Estimates for ideal, clean interfaces

I41md NbAs(103) on P-3m1 ZrTe2(0001) by ML-estimated r²SCAN+rVV10 -> work of separation per unit area 0.52 J m⁻²
Cu$_{15}$Si$_{4}$(100)/ZrRu(100) by ML-estimated r²SCAN+rVV10 -> work of separation per unit area 3.98 J m⁻²
P6222 TaGe2(10-11) on Fd-3m LiGa(111) by ML-estimated r²SCAN+rVV10 -> work of separation per unit area 1.53 J m⁻²
SmSI(0001)/TlBiTe$_{2}$(01-12) by ML-estimated r²SCAN+rVV10 -> work of separation per unit area 0.25 J m⁻²
Cr$_{2}$AlC(0001)/MgB$_{9}$N(0001) by ML-estimated r²SCAN+rVV10 (remark: this method failed a lab check: work of separation) -> work of separation per unit area 4.94 J m⁻²
MgB$_{4}$(100)/Dy$_{2}$O$_{2}$Te(101) by ML-estimated r²SCAN+rVV10 -> work of separation per unit area 1.15 J m⁻²
NbAs$_{2}$(20-1)/TaB(010) by ML-estimated r²SCAN+rVV10 -> work of separation per unit area 3.84 J m⁻²
Pd(001)/MgB$_{2}$(10−11) (aluminium diboride structure) by ML-estimated r²SCAN+rVV10 (remark: this method has passed no lab check, and failed one on pairs that react) -> interface separation energy 3.86 J m⁻²